Estimates for ideal, clean interfaces

With ML-estimated r²SCAN+rVV10, we obtain for Cu(111) [Fm-3m]/TaO2(100) [P42/mnm] an ideal work of separation of 1 J/m^2.
With ML-estimated r²SCAN+rVV10, we obtain for Ca4P2O(001) [I4/mmm]/SrAgP(10-12) [P63/mmc] an ideal work of separation of 1 J/m^2.
With ML-estimated r²SCAN+rVV10, we obtain for Fm-3m LiF(100) on Fd-3m Ag2MoO4(110) an ideal work of separation of 0.4 J/m^2.
With ML-estimated r²SCAN+rVV10, we obtain for Cmcm SnSe(010) on Pnnm CaCl2(100) an ideal work of separation of 0.2 J/m^2.